ML estimates for materials that may not exist (not first-principles results).

Hg1 Mn1 O12 Te3 in P2/c by ML-r²SCAN+U (remark: without LO-TO splitting) => highest Γ-point phonon frequency 838 1/cm
Sr5Si3/AlAs(001) stack by ML-DFT-r2SCAN => γ_int -0.6 J/m^2
Mn2 O4 Zn1 in Fd-3m, neutral point defect V(Mn), Mn-rich conditions by ML-DFT-r2SCAN => defect formation energy 4.4 eV
LaGa2 on Si(110), with segregated Te by ML-r²SCAN with HSE06 band edges (remark: this method failed a lab check) => n-type barrier height 0.4 eV
Fe1 Ge4 Mn3 Sc1 Y1 in Pmm2 by ML-DFT-r2SCAN => bare plasma frequency ωpl 1.9 eV
crystalline TiVC2/amorphous Al2O3 interface, with 2 interfacial O atoms per nm² by ML-DFT-r2SCAN (remark: a learned potential made the glass) => unrelaxed interfacial separation energy per unit area 2.2 J/m^2
Cu2 O4 Po1 in I41/a by ML-DFT-r2SCAN => bulk modulus B0 157 GPa
FeC6H2O4N2·2H2O in P-1, (110)-oriented surface, from the bulk band edges by ML-DFT-HSE06 => ionization potential 5.5 eV